Estimates, from a fitted model

For each compound: ML-estimated band gap [electron volts]; ML-estimated bulk modulus B [GPa]; ML-estimated thermal conductivity [W/(m K)]; ML-estimated Debye temperature [K]; ML-estimated enthalpy of formation [eV per atom]
Mg2KBCl2O3 7.3, 31, 3.0, 320, -2.66
NiSe0.75Te0.25O4 (Cmcm, #63) 3.5, 79, 4.4, 410, -1.05
La0.05Ce0.95KSe4 1.5, 31, 1.0, 190, -1.39
Sr0.08Ca0.92ZrO3 5.7, 160, 3.3, 600, -3.67
CuSbPbS0.58Se2.42 0.9, 34, 0.50, 180, -0.34
ZnNaAsSe3 2.0, 24, 0.9, 190, -0.65
In2Te2Se 1.1, 27, 0.9, 160, -0.49
TaBa2N3 2.3, 68, 2.2, 250, -1.28
SnNiH2O4 3.2, 110, 4.8, 490, -1.43
SrY2NiO5 2.5, 140, 2.8, 420, -3.10
Pb2Bi2Te2Se2.98P0.02 0.28, 43, 0.63, 160, -0.35
W2Sn3Al12Se4S21 2.4, 31, 1.3, 260, -1.04
Li3Cl0.75Br0.25O 6.3, 52, 2.7, 550, -2.05
AgK2SbBr6 2.2, 20, 0.39, 140, -1.16
SiBi2Se4 0.57, 41, 0.73, 180, -0.38
SmPSe 1.1, 80, 2.0, 300, -1.61
Ga1.99Na0.01S2.99 3.0, 47, 2.7, 310, -1.05
Rb2BeSe2O6 5.2, 30, 1.3, 280, -1.74
CdCaGeS4 3.0, 44, 1.3, 270, -1.11
Cr0.2Li4.8O6W 3.4, 90, 2.5, 500, -2.33
Cu1.96Cd0.04O 2.3, 110, 4.2, 180, -0.59
NbCu3Se0.04S3.96 (P-43m, #215) 2.6, 44, 3.9, 290, -0.72
Ga0.97In0.03Se 2.1, 33, 11, 210, -0.85
In0.5Al0.5N 2.9, 170, 28, 560, -0.83